Crystal & Symmetry & System & Method & Remark & Result \\
\hline
FeMo2S4(110) slab & C2/c, no. 15 & - & ML-DFT-r2SCAN & - & surface energy γ 0.72 J/m2 \\
SrYO(BO3) & P-62m, no. 189 & - & ML-DFT-r2SCAN & - & shear elastic modulus 51 GPa \\
Ti4AsTe3 & Cmmm, no. 65 & - & ML-PBEsol + spin-orbit coupling & - & electrical resistivity at 300 K 87 μΩ-cm \\
Fe5Co2Si(201) slab & P4/mmm, no. 123 & - & ML-DFT-r2SCAN & - & WF 4.45 eV \\
GeB2O4 & Pnma, no. 62 & oxygen diffusion via vacancies, ion charge: -2, path: the easiest & ML-HSE06 on a learned potential's paths & - & E_mig 0.89 eV \\
monolayer PtS2/Cu(110) & - & - & ML-r2SCAN+rVV10 with HSE06 band edges & this method failed a lab check & n-SBH 0.99 eV \\
terbium pyrogermanate (Tb2Ge2O7) & P4_12_12, no. 92 & antimony on the germanium site & ML-DFT-HSE06 & further charges may be stable; 4f levels left out & transition level ε(+/0) measured from the VBM 3.81 eV \\
Cs2Yb(CO3)2F & C2/c, no. 15 & - & ML-DFT-r2SCAN & - & heat of formation -2.38 eV/atom \\
Cu4VS4 & I-42m, no. 121 & - & ML-DFT-r2SCAN & - & isotropic average of the lattice thermal conductivity tensor at 300 K without isotopic disorder (phonon Boltzmann equation, r2SCAN meta-GGA) 4.1 W/m·K \\
crystalline MoIr gate electrode on HfO2 & - & - & ML-DFT-r2SCAN & a learned potential made the glass & unrelaxed work of separation 2.77 J/m2 \\
SrPdCd4 & Pmma, no. 51 & - & ML-DFT-r2SCAN & - & shear elastic modulus 18.7 GPa \\
Sr4Zr2Ge7O22 & P2_1, no. 4 & strontium vacancy, under the most favorable growth conditions for the defect & ML-r2SCAN with HSE06 band edges & further charges may be stable & formation energy (EF = Eg/2) 2.28 eV \\
ordered Cd0.5Hg0.5S(11-20) slab & R3m, no. 160 & - & ML-r2SCAN+rVV10 & - & ionization potential 5.95 eV \\
a-La18.5Sr11.7Zr10.1O59.7 & - & - & ML-DFT-r2SCAN & a learned potential made the glass & static relative permittivity 21.5 \\
FeSnS3 & Pnma & (101) surface, from the bulk band edges & ML-DFT-HSE06 & - & ionization potential 5.41 eV \\
Cmcm InI(001) on Cmc21 HfGeTe4(010) & - & - & ML-r2SCAN+rVV10 with HSE06 band edges & - & Ev(InI) - Ev(HfGeTe4) -0.16 eV \\